# ML estimates for materials that may not exist (not simulated directly)

- CaPtI<sub>6</sub> (C2/c, no. 15): ML-r2SCAN meta-GGA Young's modulus E 16.5 GPa
- Ga<sub>5</sub>RuO<sub>4</sub> (P1, no. 1): ML-r2SCAN meta-GGA Young's modulus E 138 GPa
- SrCrMoO6 (C2): ML-r²SCAN+U Young's modulus E 109 GPa
- Co<sub>3</sub>Pt (P2/m, no. 10): ML-r2SCAN meta-GGA Young's modulus E 255 GPa
- GaSn<sub>3</sub>Hg<sub>2</sub>AsSe<sub>8</sub>S (R3, no. 146): ML-r2SCAN meta-GGA Young's modulus E 25.7 GPa
- ScZr<sub>5</sub>Cu<sub>2</sub>Ga<sub>2</sub>Ge<sub>7</sub>S<sub>2</sub> (Pmmn, no. 59): ML-DFT-LDA Young's modulus E 207 GPa
- PdPt2Zn3 (P4/mmm): ML-r2SCAN meta-GGA Young's modulus E 186 GPa
- Ba3Se4 (I-43d): ML-r2SCAN meta-GGA Young's modulus E 44.9 GPa
- Co<sub>2</sub>CuSnGe (Pmma, no. 51): ML-r²SCAN+rVV10 Young's modulus E 204 GPa
- La2ScHfPt2 (P63/mcm): ML-r2SCAN meta-GGA Young's modulus E 62 GPa
- RbRh<sub>28</sub>O<sub>4</sub> (P4/mmm, no. 123): ML-r²SCAN+rVV10 Young's modulus E 177 GPa
- Ba<sub>21</sub>Mg<sub>14</sub>Mn<sub>3</sub>Al<sub>21</sub>In<sub>7</sub>Sn<sub>2</sub> (I4mm, no. 107): ML-r2SCAN meta-GGA Young's modulus E 56 GPa
- LaCd<sub>3</sub>InSn<sub>3</sub>As<sub>8</sub> (P-1, no. 2): ML-r²SCAN+rVV10 Young's modulus E 66 GPa
- Ba<sub>3</sub>MgSi<sub>3</sub>Ge<sub>10</sub>Ru (C2, no. 5): ML-r2SCAN meta-GGA Young's modulus E 91 GPa
- Rb<sub>4</sub>Ba<sub>3</sub>CaAs<sub>4</sub>O<sub>12</sub> (Cm, no. 8): ML-DFT (PBEsol) Young's modulus E 55 GPa
- KSr<sub>4</sub>S<sub>5</sub> (C2/m, no. 12): ML-r²SCAN+rVV10 Young's modulus E 67 GPa